Output of a DFT surrogate.

LaNiRhGaSn in P4/nmm, no. 129 by ML-r²SCAN → interband contribution to ε$_{2}$ at 0.75 eV 42.8
MnPd$_{3}$Pt$_{4}$ in I4/mmm, no. 139 by ML-r²SCAN → interband contribution to ε$_{2}$ at 0.75 eV 81
PaBPtPb$_{3}$ in I4/mmm, no. 139 by ML-r²SCAN → interband contribution to ε$_{2}$ at 0.75 eV 41.9
Y$_{4}$SiAsS$_{2}$ in P2/m, no. 10 by ML-r²SCAN → interband contribution to ε$_{2}$ at 0.75 eV 1.29
Sr$_{3}$Ga$_{2}$Co$_{3}$Cu$_{20}$Sn$_{2}$ in P-4m2, no. 115 by ML-r²SCAN → interband contribution to ε$_{2}$ at 0.75 eV 68
Ti$_{3}$Ni$_{4}$P$_{4}$ in Pm, no. 6 by ML-r²SCAN → interband contribution to ε$_{2}$ at 0.75 eV 38.9
Si6P2Pd3Pt21 in P4/mmm by ML-r²SCAN → interband contribution to ε$_{2}$ at 0.75 eV 47.1
V$_{14}$NbW in Cmmm, no. 65 by ML-r²SCAN → interband contribution to ε$_{2}$ at 0.75 eV 35.9
YScZnCu8Pd in Cmcm by ML-r²SCAN → interband contribution to ε$_{2}$ at 0.75 eV 66
Cu3Ag9PtAu2 in P4/mmm by ML-r²SCAN → interband contribution to ε$_{2}$ at 0.75 eV 34.8
Nb2GaBO4 in P4/nmm by ML-r²SCAN → interband contribution to ε$_{2}$ at 0.75 eV 7.4
Nb$_{3}$Mo$_{3}$SnSi in R3, no. 146 by ML-r²SCAN → interband contribution to ε$_{2}$ at 0.75 eV 58
Ca$_{5}$Zn$_{4}$In in P4/mmm, no. 123 by ML-r²SCAN → interband contribution to ε$_{2}$ at 0.75 eV 15.2
Sc$_{3}$RuIr$_{2}$P$_{3}$ in Amm2, no. 38 by ML-r²SCAN → interband contribution to ε$_{2}$ at 0.75 eV 17.8
Zn$_{3}$Cr in P6$_{3}$/mmc, no. 194 by ML-r²SCAN → interband contribution to ε$_{2}$ at 0.75 eV 40.5
Sr$_{2}$IrGa in R3m, no. 160 by ML-r2SCAN+rVV10 → interband contribution to ε$_{2}$ at 0.75 eV 27.6